Hg₃In (#63); ML-r2SCAN meta-GGA; estimated energy band gap: 0.00 eV